# Properties predicted by machine learning for possibly hypothetical materials (not first-principles results)

At the ML-r2SCAN meta-GGA level, Mg₂MnFe₃ in R-3m, #166 shows an interband ε2 (5 eV) of 5.90.

At the ML-r2SCAN meta-GGA level, BaCaGaSn₄ in I4/mmm, #139 shows an interband ε2 (5 eV) of 4.96.

At the ML-r2SCAN meta-GGA level, Sc₄Cr₃Al in Amm2, #38 shows an interband ε2 (5 eV) of 6.69.

According to ML-r2SCAN meta-GGA, La₂Pt₄B in P2₁/m, #11 has an interband ε2 (5 eV) of 9.0.

At the ML-r2SCAN meta-GGA level, Sc₂NbB₆ in P6/mmm, #191 shows an interband ε2 (5 eV) of 8.5.

According to ML-r2SCAN meta-GGA, Mg₈In in I4/mmm, #139 has an interband ε2 (5 eV) of 0.622.

According to ML-r2SCAN meta-GGA, Ru₂KAu₃ in P4/mmm, #123 has an interband ε2 (5 eV) of 4.79.

At the ML-r2SCAN meta-GGA level, HfNiPt₆ in P4/mmm, #123 shows an interband ε2 (5 eV) of 7.97.

According to ML-r2SCAN meta-GGA, Pa₂GaIr₃ in Amm2, #38 has an interband ε2 (5 eV) of 13.5.

At the ML-r2SCAN meta-GGA level, VNiPtAg in P4mm, #99 shows an interband ε2 (5 eV) of 7.01.

At the ML-r2SCAN meta-GGA level, LaMg₂Al₅Co₃Pd₃ in P-6m2, #187 shows an interband ε2 (5 eV) of 7.25.

According to ML-r2SCAN meta-GGA, TmMg21Nb28B14Pt in P4/mmm has an interband ε2 (5 eV) of 8.43.

According to ML-r2SCAN meta-GGA, Li₅La₆Ag₆Bi₃ in P6₃mc, #186 has an interband ε2 (5 eV) of 6.66.

At the ML-r2SCAN meta-GGA level, Sc3Zn4As4 in Immm shows an interband ε2 (5 eV) of 10.1.

At the ML-r2SCAN meta-GGA level, Y₃ScIr₈ in R3m, #160 shows an interband ε2 (5 eV) of 7.47.

According to ML-r2SCAN meta-GGA, Y7Hg28Pd40Pb3 in Cm has an interband ε2 (5 eV) of 5.68.